# ML estimates for possibly hypothetical materials (not calculations)

[ML-r2SCAN+rVV10] zirconium monofluoride [R-3m]: magnetic moment per atom = 0.000 μB/atom
[ML-r2SCAN+rVV10] MnNi3O8 [R-3m]: Debye temperature (Θ_D) = 515 K